crystal & space group & theory & resistivity–mean free path product along the worst axis [×10⁻¹⁶ Ω m²] \\
\hline
Hf$_{5}$MoIn$_{2}$ & #139 & ML-r²SCAN & 29 \\
Ti$_{4}$CuZnC$_{2}$ & #194 & ML-r²SCAN & 34 \\
Mn$_{5}$Cu$_{5}$Si$_{6}$ & #38 & ML-r²SCAN & 49 \\
Ca₆LaScCu₅As₁₈ & P4̄m2, #115 & ML-r²SCAN & 136 \\
LaY$_{9}$ThGa$_{3}$Ge$_{3}$ & #146 & ML-r²SCAN & 69 \\
MgRu2B2 & C2/c & ML-r²SCAN & 35 \\
SrCa2BiSe & P-4m2 & ML-r²SCAN+rVV10 & 59 \\
Fe$_{2}$Ag$_{3}$B & #11 & ML-r²SCAN & 27 \\
YOs$_{4}$Ge$_{2}$ & #136 & ML-r²SCAN & 26 \\
La4Sc6Ga15Ag5 & Fmmm & ML-r²SCAN & 50 \\
MgHf2Cu2 & P4/mbm & ML-r²SCAN & 25 \\
ScGa4AuAl2 & Cm & ML-r²SCAN & 24 \\
LiPt$_{3}$O$_{6}$ & #65 & ML-r²SCAN & 113 \\
SrGa$_{2}$Ge$_{2}$ & #164 & ML-r²SCAN & 86 \\
PdSnSe$_{3}$ & #148 & ML-r²SCAN & 62 \\
Mg$_{8}$Pt$_{5}$Sn & #156 & ML-r²SCAN & 25 \\
CoRuRh$_{6}$ & #123 & ML-r²SCAN & 10 \\
SrZnSnBi & #166 & ML-r²SCAN & 349 \\
Hf$_{4}$Sc$_{6}$GeSN$_{8}$ & #160 & ML-r²SCAN & 47 \\
CuSiAg$_{3}$SbAs$_{3}$ & #11 & ML-r²SCAN+rVV10 & 121 \\
SrYAuAl & #38 & ML-r²SCAN & 39 \\
Al2Sn3Ge3Mo2 & I4/mmm & ML-r²SCAN & 66 \\
Cu$_{2}$Mg$_{3}$Se$_{8}$ & #12 & ML-r²SCAN+rVV10 & 75 \\
Ca$_{2}$Mn$_{2}$C$_{3}$ & #12 & ML-r²SCAN & 97 \\
La$_{3}$MnAu & #63 & ML-r²SCAN & 34 \\
NaNb3O6 & Immm & ML-r²SCAN+U & 140 \\
Sc$_{6}$RuIn$_{2}$ & #189 & ML-r²SCAN & 48 \\
Pt$_{3}$OsSb$_{2}$ & #26 & ML-r²SCAN & 35 \\
ErBaSn$_{3}$ & #107 & ML-r²SCAN & 49 \\
PdScNi$_{10}$ & #47 & ML-r²SCAN & 11 \\
La5Mn2Sb2 & Cmce & ML-r²SCAN & 81 \\
W$_{2}$HfSb$_{3}$ & #164 & ML-r²SCAN & 34 \\